Ra8Bi10O27 [R-3] by ML-HSE → predicted band gap 0.00 eV
Ta6VNb5 [Immm] by ML-r²SCAN → formation energy 0.00 eV/atom
ScZnSb [P63mc] by ML-r2SCAN+rVV10 → predicted band gap 0.00 eV
KYSiS4 [P2_1] by ML-r²SCAN → mean lattice thermal conductivity with one isotope of each element at 300 K by the Boltzmann equation in r2SCAN 1.02 W/(m K)
C12H8FeO10 [C2/m] by ML-r2SCAN+rVV10 → electron effective mass 3.8 m_e
AgSb0.5Nb0.5O3/Pb0.5Ca0.5ZrO3 heterojunction, pseudomorphic on AgNbO3(001) by an ML model of a dielectric-dependent hybrid+SOC (remark: this method failed a lab check) → hole barrier from the first layer into the second -0.77 eV
Na(110) on O-ended PtCoO2(01−11) (delafossite structure) by ML-r2SCAN+rVV10 (remark: this method failed a lab check) → work of separation 1.97 J/m²
Ca4HgSe5 [R3m] by ML-r2SCAN+rVV10 and HSE06 → static dielectric constant 8.2
SnGe2O5 [P-3], one germanium and one tin atom with their lattice sites swapped, charge: 0 by ML-r²SCAN → energy to exchange two nearby atoms 3.01 eV
Sc6Pt5 [Immm], (100) surface by ML-r2SCAN+rVV10 → surface energy 1.50 J/m2
YAl3N4 [Cm], Y on Al's site by ML-r2SCAN with HSE06 band edges (remark: further charges may be stable) → transition level above valence band (0/-1) 3.92 eV
NaBaScBr6 [P-31c] by ML-r2SCAN+rVV10 → formation energy -2.08 eV/atom
Cd0.6875Zn0.3125Se/AlAs0.3125P0.625Sb0.0625 heterojunction, pseudomorphic on InP(001) by ML-HSE06+SOC (remark: this method failed a lab check) → hole barrier from the first layer into the second -0.51 eV
Na3Li2Cu3Ti4O12 [Cmcm] by ML-r2SCAN+U → electronic permittivity 5.03
amorphous Co65B23Hf12 by ML-r²SCAN (remark: a learned potential made the glass) → formation energy -0.12 eV/atom
Ni2RhSe4 [Imma] by ML-r2SCAN+rVV10 → bulk modulus 97 GPa
SrCo2Si2(103) [I4/mmm] by ML-r²SCAN → work function 3.51 eV
GaGe2Si5 [R-3m] by ML-r²SCAN → bulk modulus 81 GPa
amorphous Zr51H43Ni6 at 1.855 g/cm³ by ML-r2SCAN+rVV10 (remark: a learned potential made the glass) → Young's modulus 88 GPa
Au3ScO6 [P-1], C on O's site by ML-DD-RSH-CAM (remark: further charges may be stable) → transition level above valence band (+1/0) 1.45 eV
BaLaGeAs3 [I-42d], As on Ba's site by ML-r2SCAN with HSE06 band edges (remark: further charges may be stable) → transition level above valence band (+1/0) 0.36 eV
ZrTi5Rh6(101) [Cmmm] by ML-r²SCAN → surface energy 1.96 J/m2
Ca2NbO3N [Cmc2_1] by ML-r²SCAN → electron effective mass 1.05 m_e
film of gold(001) on zinc gallate (001) by ML-r2SCAN+rVV10 with HSE06 band edges → electron barrier 1.55 eV
Ca2B6O11 [P2/c] by ML-r2SCAN+rVV10 (remark: without LO-TO splitting) → highest zone-center phonon 1498 cm-1
ZrSiO4 [I41/a], F on O's site by ML-r2SCAN with HSE06 band edges (remark: further charges may be stable) → transition level above valence band (+1/0) 4.92 eV
amorphous Si23As4Te73 by an ML model of a learned potential → density 4.65 g/cm³
OsZnF4 [Pnma] by ML-HSE → electronic permittivity 2.86
CaBaNiH4 [Cmc2_1] by ML-HSE → electronic permittivity 5.79
La0.5Y0.5Al0.5Sc0.5O3/AgSb0.75Nb0.25O3 heterojunction, pseudomorphic on SrGeO3(001) by an ML model of a dielectric-dependent hybrid+SOC (remark: this method failed a lab check) → electron barrier from the first layer into the second -3.65 eV
CeLaAsO2 [I4mm] by ML-r²SCAN → formation energy -2.99 eV/atom
LiSb3Se8 [P21/c] by ML-r²SCAN → electron effective mass 0.48 m_e